Machine-learning estimates for known or invented materials.

When TlOsO₃ (P6₃/mmc, hexagonal) is calculated with ML-DFT (r2SCAN), the Young's modulus is 122 GPa.
We ran ML-DFT (r2SCAN) on Y₂FeCoIr₂Cu₂ (P4̄m2, tetragonal) and found that its elastic tensor component C33 is 176 GPa.
When Rb₂FeNp₃O₁₂ (P1̄, triclinic) is calculated with ML-r²SCAN shifted to the HSE06 gap, the Δn at 589 nm is 0.089.